ML estimates for possibly hypothetical materials (not first-principles results)

Calculations on orthorhombic IrTa2Nb (space group Ama2) with ML-r²SCAN yield an ε_2 at 633 nm of 39.4.

Calculations on tetragonal CuTiYSb2 (space group P4/nmm) with ML-r²SCAN yield an ε_2 at 633 nm of 17.0.

Calculations on ErNi2Ge2 (space group I4/mmm) with ML-r²SCAN yield an ε_2 at 633 nm of 9.5.

With ML-r²SCAN, we obtain for rhombohedral Mg2Pt7Ca3 (space group R-3m) an ε_2 at 633 nm of 19.9.

With ML-r²SCAN, we obtain for tetragonal GaCuPd2Y4 (space group I41/amd) an ε_2 at 633 nm of 8.8.

Calculations on orthorhombic InZn2Sr3 (space group Cmmm) with ML-r²SCAN yield an ε_2 at 633 nm of 12.2.

Calculations on orthorhombic Ge3TeAs4 (space group Cmmm) with ML-r²SCAN+rVV10 yield an ε_2 at 633 nm of 30.2.

With ML-r²SCAN+U+rVV10, we obtain for VCu2MoO8 (space group I41/a) an ε_2 at 633 nm of 5.5.

With ML-r²SCAN, we obtain for tetragonal NiMg8 (space group I4/mmm) an ε_2 at 633 nm of 23.5.

With ML-r²SCAN, we obtain for tetragonal HoRh2Ni (space group P4/mmm) an ε_2 at 633 nm of 19.3.

With ML-r²SCAN, we obtain for trigonal Sc3NP2 (space group P-3m1) an ε_2 at 633 nm of 10.8.

With ML-r²SCAN, we obtain for hexagonal SnPtIr6 (space group P-6m2) an ε_2 at 633 nm of 32.3.

Calculations on hexagonal Zr3SiB5 (space group P-62m) with ML-r²SCAN yield an ε_2 at 633 nm of 20.5.

With ML-r²SCAN, we obtain for tetragonal Al5Zr4 (space group I4/mmm) an ε_2 at 633 nm of 19.8.

With ML-r²SCAN, we obtain for V3W4Mo4 (space group C2/m) an ε_2 at 633 nm of 27.0.

Calculations on orthorhombic SnGaV2 (space group Cmmm) with ML-r²SCAN yield an ε_2 at 633 nm of 22.8.

Calculations on Y3TiVIn4Pd8 (space group Cmcm) with ML-r²SCAN yield an ε_2 at 633 nm of 16.2.

With ML-r²SCAN, we obtain for monoclinic Au2Fe27Ga6Sc15Ca6 (space group Cm) an ε_2 at 633 nm of 18.1.

Calculations on orthorhombic AgV4PN2 (space group Amm2) with ML-r²SCAN yield an ε_2 at 633 nm of 22.9.

With ML-r²SCAN, we obtain for Ag2Zn2Sn (space group P4/mbm) an ε_2 at 633 nm of 21.0.

With ML-r²SCAN, we obtain for hexagonal As2Nb3Mo (space group P63/mmc) an ε_2 at 633 nm of 27.5.

With ML-r²SCAN, we obtain for ZnRhSi2 (space group Cmcm) an ε_2 at 633 nm of 17.3.

Calculations on orthorhombic Zn2Ba3Sr (space group Immm) with ML-r²SCAN yield an ε_2 at 633 nm of 8.4.

Calculations on TiCoPtHg (space group F-43m) with ML-r²SCAN yield an ε_2 at 633 nm of 26.9.